Properties predicted by machine learning for materials that may not exist (not simulated directly)

When a (11$\bar{1}$)-oriented surface of SrVF$_7$ (P2$_1$/m) (from the bulk band edges) is calculated with ML-HSE06, the valence band maximum below the vacuum level is 10.89 eV. We ran ML-r2SCAN on a (111)-oriented surface of Sr$_2$CaTeO$_6$ (Fm$\bar{3}$m) (from the bulk band edges) and found that its valence band maximum below the vacuum level is 3.58 eV. When a (231)-oriented surface of Ba$_3$LaInS$_6$ (P1) (from the bulk band edges) is calculated with ML-HSE06, the valence band maximum below the vacuum level is 5.40 eV. We ran ML-r²SCAN+U on a (100)-oriented surface of PuInVF$_6$ (C2) (from the bulk band edges) and found that its valence band maximum below the vacuum level is 4.46 eV. We ran ML-r²SCAN+rVV10 on the (001) surface of TlBiI4 (C2/c) (from the bulk band edges) and found that its valence band maximum below the vacuum level is 6.35 eV. When a (10$\bar{1}$)-oriented surface of YMoSe$_3$ (C2/m) (from the bulk band edges) is calculated with ML-HSE06, the valence band maximum below the vacuum level is 5.17 eV. When a (010)-oriented surface of C$_4$H$_6$O$_6$Zn (P2$_1$/c) (from the bulk band edges) is calculated with ML-r2SCAN, the valence band maximum below the vacuum level is 6.59 eV. When a (40$\bar{1}$)-oriented surface of Tl$_3$Al$_{13}$S$_{21}$ (Cm) (from the bulk band edges) is calculated with ML-r2SCAN, the valence band maximum below the vacuum level is 6.55 eV. We ran ML-r²SCAN+rVV10 on a (100)-oriented surface of C$_{14}$H$_{16}$Na$_2$F$_6$N$_6$O$_8$Se$_2$ (C2/m) (from the bulk band edges) and found that its valence band maximum below the vacuum level is 5.06 eV. When a (100)-oriented surface of K$_6$Ge$_2$Bi$_4$Pb$_2$O$_{17}$ (Pbam) (from the bulk band edges) is calculated with ML-r2SCAN, the valence band maximum below the vacuum level is 5.41 eV. We ran ML-r2SCAN on a (102)-oriented surface of ZrHf$_3$O$_8$ (P$\bar{1}$) (from the bulk band edges) and found that its valence band maximum below the vacuum level is 6.35 eV. When the (100) surface of AgMnAsS3 (P4322) (from the bulk band edges) is calculated with ML-HSE06, the valence band maximum below the vacuum level is 6.15 eV. We ran ML-HSE06 on a (100)-oriented surface of CeSnAsS$_4$ (P2$_1$) (from the bulk band edges) and found that its valence band maximum below the vacuum level is 5.56 eV. We ran ML-r²SCAN+rVV10 on a (110)-oriented surface of RbCa$_2$Br$_5$ (I4/mcm) (from the bulk band edges) and found that its valence band maximum below the vacuum level is 6.53 eV. When a (0001)-oriented surface of Ba$_3$CdNb$_2$O$_9$ (P$\bar{3}$c1) (from the bulk band edges) is calculated with ML-r2SCAN, the valence band maximum below the vacuum level is 4.42 eV. When a (105)-oriented surface of Be$_5$Se$_4$S (Immm) (from the bulk band edges) is calculated with ML-r²SCAN+rVV10, the valence band maximum below the vacuum level is 5.81 eV. We ran ML-HSE06 on a (011)-oriented surface of Ba$_2$BeS$_2$F$_2$ (Ibam) (from the bulk band edges) and found that its valence band maximum below the vacuum level is 5.35 eV. We ran ML-HSE06 on a (101)-oriented surface of Gd$_2$SiO$_4$Te (Pbcm) (from the bulk band edges) and found that its valence band maximum below the vacuum level is 5.02 eV. We ran ML-r2SCAN on the (101) surface of Ag2ZnGeS4 (I-42m) (from the bulk band edges) and found that its valence band maximum below the vacuum level is 5.81 eV. When the (001) surface of PdMnF4 (P21/c) (from the bulk band edges) is calculated with ML-r²SCAN+U, the valence band maximum below the vacuum level is 6.41 eV. When a (120)-oriented surface of Rb$_2$In$_2$B$_2$P$_4$O$_{16}$(OH)$_2$ (P$\bar{1}$) (from the bulk band edges) is calculated with ML-HSE06, the valence band maximum below the vacuum level is 8.57 eV. When a (010)-oriented surface of Ba$_3$Na$_8$HfSe$_2$S$_7$ (P1) (from the bulk band edges) is calculated with ML-HSE06, the valence band maximum below the vacuum level is 4.78 eV. When a (010)-oriented surface of Sr$_8$Hg$_8$SeS$_{15}$ (P1) (from the bulk band edges) is calculated with ML-HSE06, the valence band maximum below the vacuum level is 5.95 eV. We ran ML-r²SCAN+rVV10 on a (001)-oriented surface of SnBrF (Pnma) (from the bulk band edges) and found that its valence band maximum below the vacuum level is 6.44 eV. We ran ML-r2SCAN on a (001)-oriented surface of NH$_3$SO$_3$ (Pbca) (from the bulk band edges) and found that its valence band maximum below the vacuum level is 7.68 eV. We ran ML-HSE06 on a (010)-oriented surface of CuScS$_2$ (Pna2$_1$) (from the bulk band edges) and found that its valence band maximum below the vacuum level is 6.23 eV. When a (20$\bar{2}$1)-oriented surface of InAl$_3$Te$_6$ (P3$_2$) (from the bulk band edges) is calculated with ML-r²SCAN+rVV10, the valence band maximum below the vacuum level is 5.63 eV. When a (001)-oriented surface of Bi8TeSeS5O5 (Pmm2) (from the bulk band edges) is calculated with ML-r²SCAN+rVV10, the valence band maximum below the vacuum level is 5.46 eV. We ran ML-HSE06 on the (11-2) surface of K3BP2 (C2/c) (from the bulk band edges) and found that its valence band maximum below the vacuum level is 3.45 eV. When a (10$\bar{1}$)-oriented surface of CaBi$_2$O$_4$ (C2/m) (from the bulk band edges) is calculated with ML-HSE06, the valence band maximum below the vacuum level is 5.55 eV. We ran ML-r2SCAN on a (10$\bar{1}$0)-oriented surface of Ra$_3$Si$_6$O$_{12}$N$_2$ (P$\bar{3}$) (from the bulk band edges) and found that its valence band maximum below the vacuum level is 6.13 eV. When the (110) surface of K8Pb3MgCl16 (C2/m) (from the bulk band edges) is calculated with ML-HSE06, the valence band maximum below the vacuum level is 6.57 eV.